{"compound": "Fe impurity in Mo at T = 750 K", "method": "ML-r2SCAN", "GB segregation free energy [eV]": -0.61}
{"compound": "Pt in Ir at 800 K", "method": "ML-r2SCAN", "GB segregation free energy [eV]": -0.31}
{"compound": "Zr impurity in Ag at T = 700 K", "method": "ML-r2SCAN", "GB segregation free energy [eV]": -0.13}
{"compound": "F in Al at 750 K", "method": "ML-r2SCAN", "GB segregation free energy [eV]": -0.73}
{"compound": "Bi impurity in Ru at T = 550 K", "method": "ML-r2SCAN", "GB segregation free energy [eV]": -1.06}
{"compound": "Ta in Ru at 800 K", "method": "ML-r2SCAN", "GB segregation free energy [eV]": -0.25}
{"compound": "Cl impurity in Al at T = 650 K", "method": "ML-r2SCAN", "GB segregation free energy [eV]": -1.41}
{"compound": "F impurity in Ni at T = 850 K", "method": "ML-r2SCAN", "GB segregation free energy [eV]": -1.41}
{"compound": "Mg impurity in Cu at T = 600 K", "method": "ML-r2SCAN", "GB segregation free energy [eV]": -0.46}
{"compound": "N impurity in W at T = 550 K", "method": "ML-r2SCAN", "GB segregation free energy [eV]": -2.86}
{"compound": "Ta impurity in Al at T = 400 K", "method": "ML-r2SCAN", "GB segregation free energy [eV]": -0.33}
{"compound": "S impurity in Pt at T = 500 K", "method": "ML-r2SCAN", "GB segregation free energy [eV]": -1.25}
{"compound": "Au impurity in Cu at T = 800 K", "method": "ML-r2SCAN", "GB segregation free energy [eV]": -0.32}
{"compound": "Sr impurity in Ru at T = 750 K", "method": "ML-r2SCAN", "GB segregation free energy [eV]": -1.65}
{"compound": "Te impurity in Ti at T = 500 K", "method": "ML-r2SCAN", "GB segregation free energy [eV]": -0.46}
{"compound": "Te in Mo at 600 K", "method": "ML-r2SCAN", "GB segregation free energy [eV]": -1.36}
{"compound": "In impurity in Cu at T = 500 K", "method": "ML-r2SCAN", "GB segregation free energy [eV]": -0.56}
{"compound": "S in Ir at 450 K", "method": "ML-r2SCAN", "GB segregation free energy [eV]": -1.92}
{"compound": "Ga impurity in Ti at T = 600 K", "method": "ML-r2SCAN", "GB segregation free energy [eV]": -0.25}
{"compound": "Al in Rh at 600 K", "method": "ML-r2SCAN", "GB segregation free energy [eV]": -0.18}
{"compound": "Re impurity in Ni at T = 700 K", "method": "ML-r2SCAN", "GB segregation free energy [eV]": -0.16}
{"compound": "N impurity in Ti at T = 600 K", "method": "ML-r2SCAN", "GB segregation free energy [eV]": -0.06}
{"compound": "Zr in Al at 400 K", "method": "ML-r2SCAN", "GB segregation free energy [eV]": -0.47}
{"compound": "Tc impurity in Ru at T = 750 K", "method": "ML-r2SCAN", "GB segregation free energy [eV]": -0.09}
{"compound": "Sc impurity in Al at T = 650 K", "method": "ML-r2SCAN", "GB segregation free energy [eV]": -0.37}
{"compound": "Hf impurity in Cu at T = 650 K", "method": "ML-r2SCAN", "GB segregation free energy [eV]": -0.84}
{"compound": "W impurity in Pt at T = 450 K", "method": "ML-r2SCAN", "GB segregation free energy [eV]": -0.05}
{"compound": "H impurity in Mo at T = 550 K", "method": "ML-r2SCAN", "GB segregation free energy [eV]": -0.87}
{"compound": "Au in Cu at 900 K", "method": "ML-r2SCAN", "GB segregation free energy [eV]": -0.32}
{"compound": "Hg impurity in Al at T = 900 K", "method": "ML-r2SCAN", "GB segregation free energy [eV]": -0.42}
{"compound": "Rh impurity in Mo at T = 550 K", "method": "ML-r2SCAN", "GB segregation free energy [eV]": -1.26}
{"compound": "Bi in Ag at 600 K", "method": "ML-r2SCAN", "GB segregation free energy [eV]": -0.33}